Estimated by a model fitted to DFT

film of 3C-Ag(111) on orthorhombic CoGe2(201); surrogate r²SCAN+rVV10; separation work: 1.86 J m⁻²
I4/mmm In(110) on Pm-3n V3Sn(100); surrogate r²SCAN+rVV10; separation work: 2.14 J m⁻²
film of trigonal Co2AlSi2(01-11) on orthorhombic HfSi2(021); surrogate r²SCAN+rVV10; separation work: 2.58 J m⁻²
film of polar orthorhombic ZrO2(210) on rhombohedral InF3(01-12); surrogate r²SCAN+rVV10; separation work: 1.53 J m⁻²
film of orthorhombic Cu3Ge(100) on α-Tl(0001); surrogate r²SCAN+rVV10; separation work: 1.37 J m⁻²
Pnnm FeAs2(010) on I-42d CuAlSe2(103); surrogate r²SCAN+rVV10; separation work: 0.77 J m⁻²
film of inverse perovskite Ti3AlN(100) on hexagonal V2AlC(0001); surrogate r²SCAN+rVV10; separation work: 4.06 J m⁻²
film of cubic LaH2(111) on hexagonal Sc2O2S(0001); surrogate r²SCAN+rVV10 (remark: this method failed a lab check: work of separation); separation work: 0.9 J m⁻²
film of face-centered cubic Pd(111) on orthorhombic Nb2C(100); surrogate r²SCAN+rVV10; separation work: 4.34 J m⁻²
film of cubic SrTl(111) on body-centered cubic Na(100); surrogate r²SCAN+rVV10; separation work: 0.87 J m⁻²
film of rhombohedral NaErS2(10-14) on layered perovskite Ca3Ti2O7(100); surrogate r²SCAN+rVV10; separation work: 1.26 J m⁻²
film of bct In(110) on orthorhombic Ti3B4(001); surrogate r²SCAN+rVV10; separation work: 2.12 J m⁻²